# ML estimates

With ML-r2SCAN+U, we obtain for MnHfPb3O7 (I4mm, No. 107) a bulk modulus of 80 GPa. With ML-r²SCAN, we obtain for Pt4Ti3V2 (I4mm, No. 107) a bulk modulus of 197 GPa. Calculations on Os2Te3Se (P21, No. 4) with ML-r2SCAN+rVV10 yield a bulk modulus of 151 GPa. Calculations on Cu2CaLiBr8 (P21/c, No. 14) with ML-r2SCAN+U+rVV10 yield a bulk modulus of 19 GPa.